{"formula": "SnLi₂TeO₆", "sg": "Pnn2", "xc": "ML-r2SCAN meta-GGA", "(e31,f²/ε)_max [GPa]": 3.28}
{"formula": "CaCr2O7", "sg": "P21", "xc": "ML-r2SCAN meta-GGA", "(e31,f²/ε)_max [GPa]": 0.57}
{"formula": "ZnRb₃SbSe", "sg": "R3m", "xc": "ML-r2SCAN+rVV10 and r2SCAN", "(e31,f²/ε)_max [GPa]": 0.08}
{"formula": "CrGeSbO6", "sg": "P42nm", "xc": "ML-r2SCAN+U and HSE06", "(e31,f²/ε)_max [GPa]": 0.00}
{"formula": "Cu3TaTe4", "sg": "Fmm2", "xc": "ML-r2SCAN+rVV10 and r2SCAN", "(e31,f²/ε)_max [GPa]": 0.21}
{"formula": "GaRhTeO6", "sg": "P42nm", "xc": "ML-r2SCAN meta-GGA", "(e31,f²/ε)_max [GPa]": 0.17}
{"formula": "Li2PtF6", "sg": "P321", "xc": "ML-r2SCAN meta-GGA", "(e31,f²/ε)_max [GPa]": 0.22}
{"formula": "Sn₃PbCa₈O₁₆", "sg": "P4mm", "xc": "ML-r2SCAN meta-GGA", "(e31,f²/ε)_max [GPa]": 0.56}